README: all listed values are machine-learned estimates of what the stated method would give and should not be cited as calculations or measurements. Some random noise has been added.

Within the surrogate HSE approximation, the binding energy (positive if they attract) (between neutral defects) for the titanium-molybdenum pair (Ti_Ge–Moᵢ) in α-Ge takes the value 1.4 eV.
We report the surrogate r²SCAN+rVV10 work of separation (relaxed separated slabs minus the joined interface, per unit area, with the impurity on its preferred side) for Ru(0001) on LiF(001) (rock salt structure) with zirconium at an areal density of 4.6 nm^-2 trapped beneath the film (remark: this method failed a lab check: a work of adhesion's change between two substrates) as 0.9 J m⁻².
The surrogate HSE incremental binding energy (separate cluster and interstitial minus the combined complex, all neutral) for the GaV complex in diamond-cubic Ge (Fd-3m, #227) with the Ta_i defect attached is 3.1 eV.
For the complex formed when the aluminum interstitial joins the SeV cluster in Si-I (remark: all defects neutral), surrogate HSE gives the interstitial trapping energy as 5.3 eV.
Result for a pair made of interstitial zinc and substitutional ruthenium in Si-I, surrogate HSE level, binding energy (positive if they attract) (between neutral defects): about 1.9 eV.
The surrogate r²SCAN+rVV10 number for the relaxed interfacial work of separation of an overlayer of Ag(001) on MoO2(100) (tugarinovite structure) with 8.5 atoms of silicon per square nanometre at the buried interface (remark: this method has passed no lab check, and failed one on pairs that react) is about 1.8 J m⁻².
Here the E_b (neutral pair from neutral constituents, positive if bound) for a complex of a Mn interstitial defect and Cr on the Si site in zinc-blende SiGe (an ordered alloy) is given by surrogate HSE as 2.2 eV.
The predicted work of separation (relaxed separated slabs minus the joined interface, per unit area, with the impurity on its preferred side) for the Sn(100)/RuB2(110) (ruthenium diboride structure) interface after the addition of sulfur at 3.6 atoms per nm² (remark: not checked against measurements), using surrogate r²SCAN, is about 0.8 J m⁻².
The surrogate HSE value of the association energy (positive = bound) for neutral defects for the complex formed by the Pd interstitial and an In-on-Ti substitution in rutile TiO2 (P4_2/mnm) is 3.2 eV.
System: the chlorine interstitial where Y0.9Hf0.1O1.55 meets SiGe3(001) (remark: an idealized interface; a learned potential made the glass); functional: surrogate r²SCAN; minimum segregation energy (interface minus semiconductor interior, at the most favourable site): -3.2 eV.
The surrogate r²SCAN+rVV10 functional places the relaxed interfacial work of separation for a film of Rh(001) on MoN(10-11) (δ-MoN structure) with 2.3e14 fluorine atoms per square centimetre at the interface (remark: this method has passed no lab check, and failed one on pairs that react) at 2.5 J m⁻².
Going by surrogate HSE, the binding energy (energy cost of separating the pair) for neutral defects for interstitial Mn next to interstitial Nb in zinc-blende SiGe (F-43m, an ordered alloy) should be 1.3 eV.
For a dopant-vacancy complex of composition BiGeV in diamond cubic Si (Fd-3m), we find the surrogate HSE cluster binding energy (isolated neutral vacancy and dopants minus the neutral cluster) to be 2.4 eV.
